Estimated by a model fitted to DFT

monoclinic NbSb$_{2}$(001)/tetragonal Ir$_{3}$Si(001) by estimated r2SCAN+rVV10 => W$_{sep}$ 4.46 J/m²